Values estimated by a neural network for known or invented materials (not simulated directly)

1. Ag(001) on MoO3(100) (molybdite structure): ML-r2SCAN+rVV10 with HSE06 band edges n-type Schottky barrier height 0.41 eV
2. BaO-terminated cubic perovskite-structured BaZrO3(001)/W(110) interface: ML-r2SCAN+rVV10 with HSE06 band edges n-type Schottky barrier height 0.88 eV
3. zircon-structured HfSiO4(100)/La(001) interface: ML-r2SCAN+rVV10 with HSE06 band edges n-type Schottky barrier height 1.79 eV
4. Zn(0001) on LaOCl(001) (matlockite structure): ML-r2SCAN+rVV10 with HSE06 band edges n-type Schottky barrier height 1.71 eV
5. X1 oxyorthosilicate-structured La2SiO5(−101)/Rh(001) interface: ML-r2SCAN+rVV10 with HSE06 band edges n-type Schottky barrier height 3.17 eV
6. rock salt-structured KBr(001)/Pt(001) interface: ML-r2SCAN+rVV10 with HSE06 band edges n-type Schottky barrier height 2.69 eV
7. CuZn(110) on LaAlO3(10−10) (rhombohedral perovskite structure): ML-r2SCAN+rVV10 with HSE06 band edges n-type Schottky barrier height 1.87 eV
8. zircon-structured HfSiO4(100)/Sb(0001) interface: ML-r2SCAN+rVV10 with HSE06 band edges n-type Schottky barrier height 2.67 eV
9. Os(0001) on YF3(010) (β-YF3 structure): ML-r2SCAN+rVV10 with HSE06 band edges n-type Schottky barrier height 4.05 eV
10. fluorite-structured CdF2(110)/Ni(111) interface: ML-r2SCAN+rVV10 with HSE06 band edges n-type Schottky barrier height 0.74 eV
11. Sn(100) on Hf-ended SrHfO3(101) (orthorhombic perovskite structure): ML-r2SCAN+rVV10 with HSE06 band edges n-type Schottky barrier height 2.40 eV
12. β-NaFeO2-structured MgSiN2(100)/Rh(111) interface: ML-r2SCAN+rVV10 with HSE06 band edges n-type Schottky barrier height 3.46 eV
13. orthorhombic perovskite-structured NaTaO3(010)/Ag(111) interface: ML-r2SCAN+rVV10 with HSE06 band edges n-type Schottky barrier height 0.78 eV
14. orthorhombic perovskite-structured CaZrO3(001)/Cu3Au(111) interface: ML-r2SCAN+rVV10 with HSE06 band edges n-type Schottky barrier height 2.08 eV
15. BN(110) (zinc blende type)/Nb(110) interface: ML-r2SCAN+rVV10 with HSE06 band edges n-type Schottky barrier height 3.22 eV
16. rutile-structured MgF2(110)/K(110) interface: ML-r2SCAN+rVV10 with HSE06 band edges n-type Schottky barrier height 1.26 eV
17. Au(111) on CaF2(111) (fluorite structure): ML-r2SCAN+rVV10 with HSE06 band edges n-type Schottky barrier height 4.79 eV
18. Co(0001) on HfO2(110) (polar orthorhombic hafnia structure): ML-r2SCAN+rVV10 with HSE06 band edges n-type Schottky barrier height 2.76 eV
19. BN(110) (zinc blende type)/Pd(001) interface: ML-r2SCAN+rVV10 with HSE06 band edges n-type Schottky barrier height 3.19 eV
20. Ni(001) on CaWO4(001) (scheelite structure): ML-r2SCAN+rVV10 with HSE06 band edges n-type Schottky barrier height 1.37 eV
21. Ga2O3(010) (β-gallia type)/Re(0001) interface: ML-r2SCAN+rVV10 with HSE06 band edges n-type Schottky barrier height 0.94 eV
22. SiC(110) (zinc blende type)/Cr(110) interface: ML-r2SCAN+rVV10 with HSE06 band edges n-type Schottky barrier height 0.51 eV
23. fluorite-structured ThO2(110)/Cu(001) interface: ML-r2SCAN+rVV10 with HSE06 band edges n-type Schottky barrier height 3.01 eV
24. rock salt-structured SrO(001)/Al(001) interface: ML-r2SCAN+rVV10 with HSE06 band edges n-type Schottky barrier height 1.36 eV
25. orthorhombic perovskite-structured SrHfO3(001)/Cu3Au(111) interface: ML-r2SCAN+rVV10 with HSE06 band edges n-type Schottky barrier height 2.31 eV
26. fluorite-structured SrF2(111)/Re(0001) interface: ML-r2SCAN+rVV10 with HSE06 band edges n-type Schottky barrier height 3.38 eV
27. Sr-terminated orthorhombic perovskite-structured SrSnO3(010)/Ca(111) interface: ML-r2SCAN+rVV10 with HSE06 band edges n-type Schottky barrier height -0.20 eV
28. bixbyite-structured Y2O3(110)/Na(110) interface: ML-r2SCAN+rVV10 with HSE06 band edges n-type Schottky barrier height 1.39 eV
29. rock salt-structured MgO(110)/Fe(110) interface: ML-r2SCAN+rVV10 with HSE06 band edges n-type Schottky barrier height 2.78 eV
30. Cr(110) on Ga2O3(010) (β-gallia structure): ML-r2SCAN+rVV10 with HSE06 band edges n-type Schottky barrier height 0.50 eV
31. La-terminated X1 oxyorthosilicate-structured La2SiO5(010)/Ag(111) interface: ML-r2SCAN+rVV10 with HSE06 band edges n-type Schottky barrier height 2.65 eV
32. TiO2(110) (rutile type)/Co(0001) interface: ML-r2SCAN+rVV10 with HSE06 band edges n-type Schottky barrier height 0.46 eV